Q: What does ML-r2SCAN on a learned potential's paths give for migration of the Mg interstitial in tetragonal MgSiP2 in I-42d (ion charge: 2, path: the easiest)?
A: The activation barrier for hopping is 0.3 eV.

Q: What does ML-HSE06 on a learned potential's paths give for O migration by the vacancy mechanism in MgCr2(PO4)2 in Pna21 (charge: -2, path: the easiest)?
A: The activation barrier for hopping is 0.9 eV.

Task: estimate the ML-HSE06 on a learned potential's paths result for Cu vacancy hopping in monoclinic Cu3Sb3Te6S in Cm (ion charge: 2, path: the easiest).
Answer: activation barrier for hopping 0.7 eV

Q: What does ML-HSE06 on a learned potential's paths give for Ti vacancy hopping in monoclinic SrTi5O11 in P2_1/c (ion charge: 3, path: the easiest)?
A: The activation barrier for hopping is 1.8 eV.

Q: What does ML-r2SCAN on a learned potential's paths give for vanadium vacancy hopping in tetragonal V5P4 in I4/m (path: the easiest)?
A: The activation barrier for hopping is 2.5 eV.

Q: What does ML-HSE06 on a learned potential's paths give for migration of the Ca interstitial in triclinic Ca2ScNb2BO10 in P1 (ion charge: 1, path: the easiest)?
A: The activation barrier for hopping is 0.7 eV.

Q: What does ML-HSE06 on a learned potential's paths give for Ga migration by the vacancy mechanism in Ga8SbAs7 in F-43m (charge: 3, path: the easiest)?
A: The activation barrier for hopping is 2.0 eV.

Q: What does ML-r2SCAN on a learned potential's paths give for migration of the Ir interstitial in monoclinic IrTe5 in C2/m (path: the easiest)?
A: The activation barrier for hopping is 1.0 eV.